Within ML-r2SCAN+rVV10 with HSE06 band edges, ML Bi2Se3 contacted by CoSi2(110) (remark: this method failed a lab check) is found to have an n-type Schottky barrier height of -0.61 eV.

ML PtS2 contacted by AuAl2(111) was studied in ML-r2SCAN+rVV10 with HSE06 band edges (remark: this method failed a lab check), where its n-type Schottky barrier height equals 1.02 eV.

Within ML-r2SCAN+rVV10 with HSE06 band edges, ML WSe2 contacted by WSi2(110) (remark: this method failed a lab check) is found to have an n-type Schottky barrier height of 0.63 eV.

Within ML-r2SCAN+rVV10 with HSE06 band edges, ML HfS2 contacted by Pb(110) (remark: this method failed a lab check) is found to have an n-type Schottky barrier height of 0.24 eV.